# Predictions of a model fitted to DFT

Compound & Space group & Case & Method & Isotopically pure lattice thermal conductivity [W m-1 K-1] \\
\hline
rhombohedral RhYSr₃O₆ & #167 & 300 K & ML-DFT-r2SCAN & 6 \\